| crystal | space group | case | method | remark | transition level above valence band (+1/0) [eV] |
|---|---|---|---|---|---|
| LiPSeZn2 | R3m, #160 | yttrium incorporated on the lithium sublattice | ML-HSE06 | further charges may be stable | 2.06 |
| ordered Hf0.75Ti0.25O2 | I-42m, #121 | fluorine incorporated on the oxygen sublattice | ML-r2SCAN with HSE06 band edges | further charges may be stable | 4.19 |
| Pb2ZrGeO6 | R3m | Cr on Zr's site | ML-HSE06 | further charges may be stable | 0.70 |
| Ga2S2Te | I41md, #109 | missing sulfur atom | ML-r2SCAN with HSE06 band edges | further charges may be stable | 0.65 |
| H3NNaSi | P63/mmc, #194 | missing hydrogen atom | ML-HSE06 | further charges may be stable | 1.71 |
| GeO4Ti | I41md, #109 | native germanium interstitial | ML-HSE06 | further charges may be stable | 3.13 |
| AgVO3 | R3c | C on O's site | ML-r2SCAN with HSE06 band edges | further charges may be stable | 1.54 |
| MgO4Se | Cmcm, #63 | neodymium incorporated on the magnesium sublattice | ML-HSE06 | further charges may be stable; 4f levels left out | 3.94 |